ML-r2SCAN meta-GGA gives the crystalline MoTiC2/a-HfSiO4 interface (remark: a learned potential made the glass) an unrelaxed work of separation of 0.83 J m-2.

ML-RPBE gives a (1 1 2)-oriented surface of GaMgNi2 in I4/mmm a hydrogen adsorption energy calculated with the RPBE functional of -0.57 eV.

ML-r2SCAN meta-GGA predicts that F in Ni at 550 K has a free energy of solute segregation to grain boundaries of -1.46 eV.

ML-r2SCAN+rVV10 predicts that the ZrSiTe–1L GaSe interface has an unrelaxed work of separation W_sep of 0.25 J m-2.

ML-r2SCAN meta-GGA gives a (11-26)-oriented surface of CCr6N3 in R3 a surface energy of 1.97 J m-2.

ML-RPBE gives the (31-2) surface of SrCdSb in C2/m an oxygen adsorption energy calculated with the RPBE functional of -0.02 eV.

ML-r2SCAN meta-GGA gives the interface between ScAu and Cd2SeTe(001) an areal energy density of the interface of -0.47 J m-2.

ML-r2SCAN with HSE06 band edges predicts that P on Si's site in Cu2CdSiSe4 in Pmn21 (remark: further charges may be stable) has a donor level (0/+) above Ev of 1.12 eV.

ML-r2SCAN meta-GGA gives SmSbO4 (samarium orthoantimonate) in Cmmm a static relative permittivity of 14.9.

ML-r2SCAN+rVV10 gives amorphous Sb27Se61S12 (remark: a learned potential made the glass) a formation energy per atom of -0.08 eV/atom.

ML-r2SCAN+rVV10 gives amorphous Hf58Mo42 oxide (remark: a learned potential made the glass) a formation energy per atom of -3.05 eV/atom.

ML-r2SCAN meta-GGA gives Mg2Sb2Te5 in P-3m1 (at 300 K) an isotopically pure lattice thermal conductivity of 1.17 W/(m·K).